Surrogate-model predictions:

compound & symmetry & case & theory & remark & result \\
\hline
Ni3F10 & P-1, #2 & - & ML-HSE06 hybrid DFT & - & estimated VBM–CBM gap 2.41 eV \\
Li2TiSe3 & C2/c, #15 & - & ML-r2SCAN meta-GGA & - & clamped-ion dielectric permittivity ε(∞) 11.2 \\
K6Ti3Br12N2F12 & P21/c, #14 & - & ML-HSE06 hybrid DFT & - & estimated VBM–CBM gap 2.94 eV \\
GeSeS & Ima2 & (010) surface, from the bulk band edges & ML-r2SCAN+rVV10 & - & ionization energy 6.15 eV \\
BaBeSbAsO7 & P-1, #2 & - & ML-HSE06 hybrid DFT & - & estimated VBM–CBM gap 5.05 eV \\
Zr4InN2 & Cmcm, #63 & - & ML-r2SCAN meta-GGA & - & shear elastic modulus 88 GPa \\
junction between β-Al0.25In0.5Ga1.25O3 and β-AlIn0.25Ga0.75O3, strained to β-Al0.75In0.5Ga0.75O3 (001) & - & - & an ML model of a dielectric-dependent hybrid with spin–orbit coupling & this method failed a lab check & VBO (β-Al0.25In0.5Ga1.25O3 − β-AlIn0.25Ga0.75O3) 0.26 eV \\
a-Si–Sb–Se (6 at.% Si, 26 at.% Sb and 68 at.% Se) & - & - & ML-r2SCAN+D3 & a learned potential made the glass & formation energy per atom -0.17 eV atom⁻¹ \\
C13H10N2O2 (001) & P-1, #2 & from the bulk band edges & ML-HSE06 hybrid DFT & - & ionization energy 5.82 eV \\
Li3Np2AgTe4S2 & P21/c, #14 & temperature: 300 & ML-r2SCAN+rVV10 & - & average LTC at 300 K excluding isotope scattering, from r2SCAN Boltzmann transport calculations 1.20 W/m·K \\
ordered In0.875Ga0.125AsSe3 & Pnma, #62 & In_As–As_In double antisite, charge: 0 & ML-r2SCAN+rVV10 & - & formation energy of a pair of neighbouring anti-site defects 0.40 eV \\
Y24Mg8NbFe3 & Cmm2, #35 & - & ML-r2SCAN meta-GGA & - & enthalpy of formation 0.03 eV atom⁻¹ \\
Ba8CaZnO10 & Pm & - & ML-r2SCAN meta-GGA & - & clamped-ion dielectric permittivity ε(∞) 3.98 \\
ScMn7Fe5 & P4mm, #99 & - & ML-r2SCAN meta-GGA & - & free-carrier plasma frequency 2.08 eV \\
NbNi2Pd3 & Cmmm, #65 & - & ML-GGA-PBEsol & - & bulk modulus 220 GPa \\
R3m InSe(0001) on P-3m1 SrMg2As2(0001) & - & - & ML-r2SCAN+rVV10 & this method failed a lab check & work of separation W_sep 0.37 J m⁻² \\
Ir16SnGe15 & Cm & - & ML-r2SCAN meta-GGA & - & estimated VBM–CBM gap 0.00 eV \\
Bi3(O2)(PO4)3 (10-1) & C2, #5 & - & ML-r2SCAN+U & - & ionization energy 7.58 eV \\
Ca4HoO(BO3)3 & Cm & - & ML-HSE06 hybrid DFT & - & clamped-ion dielectric permittivity ε(∞) 2.86 \\
ordered AlSiGe3Te4.5S1.5 & Cm, #8 & - & ML-r2SCAN+rVV10 & without LO-TO splitting & highest phonon wavenumber at q = 0 (without LO–TO splitting) 445 cm-1 \\
Na3BP2 & P21/c, #14 & Si at the B position (Si_B) & ML-HSE06 hybrid DFT & further charges may be stable & (+1/0) thermodynamic transition level above the valence band edge 0.93 eV \\
TmMg2Bi2 & P-3m1, #164 & - & ML-r2SCAN+rVV10 & - & shear elastic modulus 22.1 GPa \\
BaIr3In2 (20-21) & P6/mmm, #191 & - & ML-r2SCAN meta-GGA & - & work function φ 3.65 eV \\
junction between In0.8125Al0.1875As and GaAs0.375Sb0.625, strained to InP (001) & - & - & ML-HSE06 with spin–orbit coupling & this method failed a lab check & VBO (In0.8125Al0.1875As − GaAs0.375Sb0.625) -0.53 eV \\